# Neural-network predictions for materials that may not exist (not calculations)

Q: What does ML-r²SCAN+rVV10 give for triclinic CaSb2O4 (space group No. 2)?
A: The electron effective mass is 1.07 mₑ.

Q: What does ML-r²SCAN with HSE06 band edges give for the H_N defect in trigonal CoC6N6H3 (space group No. 162) (remark: further charges may be stable)?
A: The charge-state transition level (0/+) referenced to the VBM is 1.58 eV.